ML-DFT-LDA gives orthorhombic BaZn₅ in Cmcm an enthalpy of formation of -0.24 eV atom⁻¹.
ML-DFT (r2SCAN) gives monoclinic CsNa₂AlO₃ in C2/m an enthalpy of formation of -2.19 eV atom⁻¹.
ML-DFT (r2SCAN) predicts that tetragonal Au₂TiAl in P4/mmm has an enthalpy of formation of -0.45 eV atom⁻¹.
ML-DFT (r2SCAN) predicts that hexagonal La₃CrWO₆S₃ in P6₃/m has an enthalpy of formation of -2.83 eV atom⁻¹.
ML-r²SCAN+U predicts that tetragonal SrCoO₂ in I-42d has an enthalpy of formation of -2.11 eV atom⁻¹.
ML-r²SCAN+rVV10 predicts that monoclinic Mg₄Sc₅In₃S₁₆ in P2 has an enthalpy of formation of -1.67 eV atom⁻¹.
ML-DFT (r2SCAN) gives Sr8NbSi7B4Ru8 in Pmm2 an enthalpy of formation of -0.55 eV atom⁻¹.
ML-DFT (r2SCAN) predicts that tetragonal Ba₂Rh₄AuGa₃ in P-4m2 has an enthalpy of formation of -0.57 eV atom⁻¹.
ML-DFT (r2SCAN) gives tetragonal NaNpMo₂O₈ in I-4 an enthalpy of formation of -2.54 eV atom⁻¹.
ML-DFT (r2SCAN) predicts that tetragonal AlCr₃Te₆ in I4₁/amd has an enthalpy of formation of -0.47 eV atom⁻¹.
ML-DFT (r2SCAN) gives Zr3Sc5Al4N in C2/m an enthalpy of formation of -0.68 eV atom⁻¹.
ML-HSE06+D3 gives tetragonal NaLiPo in P4/nmm an enthalpy of formation of -0.98 eV atom⁻¹.
ML-DFT (r2SCAN) gives Ca3UO6 in P21/c an enthalpy of formation of -3.40 eV atom⁻¹.
ML-DFT (r2SCAN) predicts that orthorhombic BaZrOs₃PdAl₃ in Pmmn has an enthalpy of formation of -0.55 eV atom⁻¹.
ML-DFT (r2SCAN) gives rhombohedral CaRhIr₂Ga₄ in R-3m an enthalpy of formation of -0.59 eV atom⁻¹.
ML-DFT (r2SCAN) gives ScPdTeAl in I-4m2 an enthalpy of formation of -0.77 eV atom⁻¹.
ML-DFT (r2SCAN) predicts that FrKB8O12F2 in P321 has an enthalpy of formation of -2.70 eV atom⁻¹.
ML-r²SCAN+U gives tetragonal Ag₃₂MgNi₁₅O₆₄ in I-4 an enthalpy of formation of -0.50 eV atom⁻¹.
ML-r²SCAN0 predicts that rhombohedral K₆LaIrTa₆O₂₁ in R-3 has an enthalpy of formation of -2.84 eV atom⁻¹.
ML-DFT (r2SCAN) gives triclinic Ge₇W₃ in P-1 an enthalpy of formation of 0.12 eV atom⁻¹.
ML-DFT (r2SCAN) predicts that Fe6Sb12Pd2Pt in Imma has an enthalpy of formation of -0.06 eV atom⁻¹.
ML-DFT (r2SCAN) predicts that tetragonal Nb₃Fe₂N₅ in P4/mnc has an enthalpy of formation of -0.83 eV atom⁻¹.
ML-DFT (r2SCAN) predicts that monoclinic Zr₂RhAu₆ in C2/m has an enthalpy of formation of -0.50 eV atom⁻¹.
ML-DFT (r2SCAN) gives hexagonal Nb₆V₄Ge₃Pb₃ in P6₃/mcm an enthalpy of formation of -0.19 eV atom⁻¹.
ML-DFT (r2SCAN) predicts that La10Ti5Ru5O34 in P2/m has an enthalpy of formation of -3.01 eV atom⁻¹.
ML-DFT (r2SCAN) predicts that AcPd3Ta2 in P6/mmm has an enthalpy of formation of -0.36 eV atom⁻¹.
ML-r²SCAN+rVV10 gives hexagonal antiperovskite NaBa₃N an enthalpy of formation of -0.38 eV atom⁻¹.
ML-DFT (r2SCAN) gives hexagonal Tb₃Ru₄Al₁₂ in P6₃/mmc an enthalpy of formation of -0.72 eV atom⁻¹.
ML-DFT (r2SCAN) predicts that Zr32O9N27 in R-3m has an enthalpy of formation of -2.24 eV atom⁻¹.
ML-r²SCAN+rVV10 gives monoclinic ordered Sr₁.₅Ca₁.₅MgGeTe₅ in P2₁ an enthalpy of formation of -1.39 eV atom⁻¹.
ML-DFT (r2SCAN) predicts that CoSe2 in Pa-3 has an enthalpy of formation of -0.33 eV atom⁻¹.
ML-hybrid DFT (HSE06) predicts that hexagonal RuCo₃Zn₁₂ in P-6m2 has an enthalpy of formation of -0.05 eV atom⁻¹.